Surrogate-model predictions

When a tetragonal W₂B(211)/cubic NiMnSb(111) stack is calculated with estimated r2SCAN+rVV10, the ideal work of separation (W_sep) is 3.87 J/m^2.
When a monoclinic Cu₆Sn₅(100)/orthorhombic Sc₂Te₃(001) stack is calculated with estimated r2SCAN+rVV10 (remark: this method failed a lab check: work of separation), the ideal work of separation (W_sep) is 0.87 J/m^2.
When an orthorhombic PtGe₂(110)/cubic ZnAl₂O₄(110) stack is calculated with estimated r2SCAN+rVV10 (remark: this method failed a lab check: work of separation), the ideal work of separation (W_sep) is 1.14 J/m^2.
We ran estimated r2SCAN+rVV10 on a D03 Fe₃Si(111)/trigonal MgBr₂(0001) stack (remark: this method failed a lab check: work of separation) and found that its ideal work of separation (W_sep) is 0.35 J/m^2.